Estimated by a model fitted to DFT

orthorhombic Ti₉Se₂(010)/orthorhombic Sr₂Ge(100)
functional: ML-estimated r2SCAN+rVV10
remark: this method failed a lab check: work of separation
separation work: 1.1 J m⁻²

tetragonal BaSrTi₂O₆(110) [perovskite (100)]/tetragonal LaCuOS(102)
functional: ML-estimated r2SCAN+rVV10
separation work: 1.5 J m⁻²

Pm-3m CuAu3(110) on R-3m MgAl2Se4(0001)
functional: ML-estimated r2SCAN+rVV10
remark: this method failed a lab check: work of separation
separation work: 0.6 J m⁻²

rhombohedral Ti₈C₅(0001)/cubic YIr₂(111)
functional: ML-estimated r2SCAN+rVV10
separation work: 4.1 J m⁻²

P4132 Mo3Al2C(110) on P41212 SiO2(100)
functional: ML-estimated r2SCAN+rVV10
remark: this method failed a lab check: work of separation
separation work: 2.9 J m⁻²

tetragonal MoO₂(101)/cubic LaPt₂(111)
functional: ML-estimated r2SCAN+rVV10
separation work: 2.8 J m⁻²

L12 TmIn₃(111)/cubic Ag₂MoO₄(111)
functional: ML-estimated r2SCAN+rVV10
remark: this method failed a lab check: work of separation
separation work: 2.3 J m⁻²

monoclinic Pt₅Se₄(001)/tetragonal Hf₂Si(211)
functional: ML-estimated r2SCAN+rVV10
separation work: 2.6 J m⁻²

orthorhombic Pt₃Ge₂(001)/tetragonal TiGa₃(101)
functional: ML-estimated r2SCAN+rVV10
separation work: 2.3 J m⁻²

hexagonal Ti(101̄1)/cubic Y₂O₃(110)
functional: ML-estimated r2SCAN+rVV10
remark: this method failed a lab check: work of separation
separation work: 2.4 J m⁻²

tetragonal MoO₂(001)/tetragonal VNi₃(001)
functional: ML-estimated r2SCAN+rVV10
separation work: 3.9 J m⁻²

cubic SrTl(111)/hexagonal Tc(0001)
functional: ML-estimated r2SCAN+rVV10
separation work: 2.3 J m⁻²

cubic Co₂MnSi(111)/cubic LuPd(100)
functional: ML-estimated r2SCAN+rVV10
separation work: 4 J m⁻²

I4/mmm TiH2(101) on I-42m V3S(101)
functional: ML-estimated r2SCAN+rVV10
separation work: 2.7 J m⁻²

C49 HfGe₂(001)/tetragonal Tb₂O₂Te(102)
functional: ML-estimated r2SCAN+rVV10
remark: this method failed a lab check: work of separation
separation work: 1.3 J m⁻²

Pmmn Cu3Al(100) on Pnma NiSi(011)
functional: ML-estimated r2SCAN+rVV10
separation work: 2.8 J m⁻²

hexagonal Be(0001)/orthorhombic Cu₂SnTe₃(010)
functional: ML-estimated r2SCAN+rVV10
separation work: 1 J m⁻²

orthorhombic Ca₂SnO₄(101)/orthorhombic Pb₃O₄(100)
functional: ML-estimated r2SCAN+rVV10
separation work: 1 J m⁻²

face-centered cubic Al(100)/cubic RuSe₂(100)
functional: ML-estimated r2SCAN+rVV10
remark: this method failed a lab check: work of separation
separation work: 1.5 J m⁻²

Pm-3m TmIn3(100) on Fm-3m TaN(100)
functional: ML-estimated r2SCAN+rVV10
separation work: 2.1 J m⁻²

tetragonal Ni₃P(100)/spinel ZnRh₂O₄(100)
functional: ML-estimated r2SCAN+rVV10
remark: this method failed a lab check: work of separation
separation work: 2.7 J m⁻²

cubic MgAu(110)/cubic LaPt₂(100)
functional: ML-estimated r2SCAN+rVV10
separation work: 2.3 J m⁻²

Fm-3m Co(111) on I-4 Ti3Ge(101)
functional: ML-estimated r2SCAN+rVV10
separation work: 3.9 J m⁻²

cubic NiMnSb(110)/rhombohedral CuGaO₂(011̄2)
functional: ML-estimated r2SCAN+rVV10
remark: this method failed a lab check: work of separation
separation work: 1.2 J m⁻²

delafossite PtCoO₂(0001)/tetragonal CuMnAs(100)
functional: ML-estimated r2SCAN+rVV10
separation work: 4.8 J m⁻²

P4/nmm Ta2Se(001) on Fd-3m Bi2Ir2O7(100)
functional: ML-estimated r2SCAN+rVV10
separation work: 0.5 J m⁻²

monoclinic Pt₃Si(101̄)/B1 ErAs(100)
functional: ML-estimated r2SCAN+rVV10
separation work: 2.1 J m⁻²

bct In(101)/trigonal HfTe₂(0001)
functional: ML-estimated r2SCAN+rVV10
separation work: 0.5 J m⁻²

fluorite-type PtIn₂(111)/TiO₂(112) [I4₁/amd]
functional: ML-estimated r2SCAN+rVV10
remark: this method failed a lab check: work of separation
separation work: 0.6 J m⁻²

body-centered cubic Mo(110)/hexagonal Zn(0001)
functional: ML-estimated r2SCAN+rVV10
separation work: 3.1 J m⁻²

tetragonal NbRu(110)/trigonal MgI₂(011̄1)
functional: ML-estimated r2SCAN+rVV10
remark: this method failed a lab check: work of separation
separation work: 1.1 J m⁻²

tetragonal MoSi₂(001)/trigonal Sc₂C(011̄1)
functional: ML-estimated r2SCAN+rVV10
separation work: 3.8 J m⁻²